# Predictions of a model fitted to DFT for materials that may not exist

HfTi$_{7}$Mo$_{8}$C$_{16}$ [I4mm] | ML-DFT (r2SCAN) | bulk resistivity at room temperature 57 μΩ-cm
Ta$_{2}$IrAl$_{3}$ [P6$_{3}$/mmc] | ML-DFT (r2SCAN) | bulk resistivity at room temperature 41.0 μΩ-cm
Mg6Si2N [Fm-3m] | ML-DFT (r2SCAN) | bulk resistivity at room temperature 46.0 μΩ-cm
Hf$_{2}$ZrC$_{3}$ [P$\bar{3}$m1] | ML-DFT-PBEsol | bulk resistivity at room temperature 12.9 μΩ-cm
Pd$_{6}$Cu$_{2}$B [Fm$\bar{3}$m] | ML-PBEsol + spin-orbit coupling | bulk resistivity at room temperature 11.1 μΩ-cm
Mg$_{3}$Mo$_{4}$O [R$\bar{3}$m] | ML-DFT (r2SCAN) | bulk resistivity at room temperature 49 μΩ-cm
Ni$_{3}$Cu [R$\bar{3}$m] | ML-DFT-PBEsol | bulk resistivity at room temperature 2.72 μΩ-cm
Sn$_{3}$S$_{4}$ [Fd$\bar{3}$m] | ML-DFT (r2SCAN) | bulk resistivity at room temperature 118 μΩ-cm
Y$_{12}$PaFe$_{2}$Ag$_{2}$Ru$_{4}$ [Fmm2] | ML-PBEsol + spin-orbit coupling | bulk resistivity at room temperature 139 μΩ-cm
CsAu2In2 [C2/m] | ML-DFT (r2SCAN) | bulk resistivity at room temperature 39.7 μΩ-cm
CaNiSn$_{3}$ [I4mm] | ML-PBEsol + spin-orbit coupling | bulk resistivity at room temperature 25.3 μΩ-cm
Mg$_{2}$Hg$_{3}$Si [R$\bar{3}$m] | ML-DFT (r2SCAN) | bulk resistivity at room temperature 23.9 μΩ-cm
Cu$_{8}$Sn$_{12}$Pd$_{4}$Ru$_{3}$ [I4/mmm] | ML-DFT-PBEsol | bulk resistivity at room temperature 23.9 μΩ-cm
Cr$_{2}$GeN [Cmcm] | ML-DFT (r2SCAN) | bulk resistivity at room temperature 61 μΩ-cm
La$_{2}$Au$_{4}$Al$_{3}$ [Cmce] | ML-DFT (r2SCAN) | bulk resistivity at room temperature 99 μΩ-cm
Al$_{3}$Zn$_{4}$Ga$_{3}$CuRh [P6/mmm] | ML-DFT-PBEsol | bulk resistivity at room temperature 14.7 μΩ-cm
DyMgSn [I4/mmm] | ML-DFT (r2SCAN) | bulk resistivity at room temperature 26.6 μΩ-cm
Zr$_{6}$CuTe$_{2}$ [P$\bar{6}$2m] | ML-DFT (r2SCAN) | bulk resistivity at room temperature 67 μΩ-cm
YHf2N [P63/mmc] | ML-DFT (r2SCAN) | bulk resistivity at room temperature 52 μΩ-cm
cobalt mononitride [P6$_{3}$/mmc] | ML-DFT (r2SCAN) | bulk resistivity at room temperature 19.8 μΩ-cm
Ag$_{4}$Mg$_{3}$Al [P$\bar{6}$m2] | ML-DFT-PBEsol | bulk resistivity at room temperature 5.8 μΩ-cm
Zr$_{2}$ZnC [P4/mmm] | ML-DFT (r2SCAN) | bulk resistivity at room temperature 41.9 μΩ-cm
H$_{2}$PtRh [R3m] | ML-PBEsol + spin-orbit coupling | bulk resistivity at room temperature 10.6 μΩ-cm
SrY$_{16}$Si$_{32}$HgRh$_{2}$ [C2/m] | ML-DFT (r2SCAN) | bulk resistivity at room temperature 64 μΩ-cm
Ca$_{2}$Cu$_{3}$GaAl$_{4}$ [P$\bar{4}$m2] | ML-DFT (r2SCAN) | bulk resistivity at room temperature 12.1 μΩ-cm
MnNi3 [I4/mmm] | ML-DFT-PBEsol | bulk resistivity at room temperature 7.1 μΩ-cm
LaAgAl$_{3}$ [Cmcm] | ML-DFT (r2SCAN) | bulk resistivity at room temperature 20.8 μΩ-cm
Zr5Mn6Fe11Co3 [R3m] | ML-DFT (r2SCAN) | bulk resistivity at room temperature 73 μΩ-cm
Ru$_{3}$AlSi$_{2}$ [P4/mmm] | ML-DFT-PBEsol | bulk resistivity at room temperature 4.40 μΩ-cm
Ni3F [Pm-3m] | ML-DFT-PBEsol | bulk resistivity at room temperature 20.0 μΩ-cm
Ba$_{2}$CuZn$_{3}$Ge$_{4}$ [P$\bar{4}$m2] | ML-DFT (r2SCAN) | bulk resistivity at room temperature 26.6 μΩ-cm
Er4GaSe2 [Cmcm] | ML-DFT (r2SCAN) | bulk resistivity at room temperature 107 μΩ-cm